Estimated by a model fitted to DFT

According to ML-predicted HSE06, a substitutional Be impurity at the Zr site next to a Hf vacancy in monoclinic HZO (HfZrO4) [Pc, #7] (ordered mixed crystal) has a binding energy (positive if they attract) (between neutral defects) of 1.68 eV.
At the ML-predicted HSE06 level, antisite N on the B sublattice next to a N vacancy in h-boron nitride [P63/mmc, #194] shows a binding energy (positive if they attract) (between neutral defects) of 2.97 eV.
According to surrogate HSE06, As on a lattice site next to Lu on a lattice site in cubic carbon (C) [Fd-3m, #227] has a binding energy (positive if they attract) (As_C(+1) + Lu_C(0) → As_C–Lu_C(+1)) of 0.55 eV.
At the estimated HSE06 level, a substitutional N impurity at the O site next to a substitutional Na impurity at the Si site in hafnon (hafnium silicate) shows a binding energy (positive if they attract) (N_O(+4) + Na_Si(0) → N_O–Na_Si(+4)) of 6.06 eV.
At the ML-HSE06 level, F on S's site next to interstitial Na in 2H-MoS2 [P63/mmc] shows a binding energy (positive if they attract) (between neutral defects) of 0.8 eV.
According to ML-HSE06, a substitutional Bi impurity at the C site next to a C vacancy in 4H-silicon carbide has a binding energy (positive if they attract) (Bi_C(-1) + v_C(0) → Bi_C–v_C(-1)) of 3.22 eV.
According to surrogate HSE06, B on Hf's site next to P on O's site in monoclinic HfO2 [P21/c] has a binding energy (positive if they attract) (B_Hf(-1) + P_O(+5) → B_Hf–P_O(+4)) of 4.78 eV.
According to surrogate HSE06, a substitutional As impurity at the N site next to the H interstitial in w-aluminum nitride has a binding energy (positive if they attract) (between neutral defects) of 0.44 eV.
At the ML-HSE06 level, a substitutional Ba impurity at the In site next to the Li interstitial in bixbyite indium(III) oxide shows a binding energy (positive if they attract) (Ba_In(-1) + Li_i(+1) → Ba_In–Li_i(0)) of 0.54 eV.
According to surrogate HSE06, Ag on a lattice site next to Zn on a lattice site in silicon-I has a binding energy (positive if they attract) (Ag_Si(+1) + Zn_Si(0) → Ag_Si–Zn_Si(+1)) of 1.73 eV.
At the ML-predicted HSE06 level, a substitutional Ga impurity at the Ge site next to a substitutional Y impurity at the Ge site in argutite (germania) shows a binding energy (positive if they attract) (Fermi level at the valence band's top) of 0.76 eV.
At the ML-estimated HSE06 level, a Ga vacancy next to the N interstitial in β-gallium(III) oxide shows a binding energy (positive if they attract) (v_Ga(-2) + N_i(+1) → v_Ga–N_i(-1)) of 3.37 eV.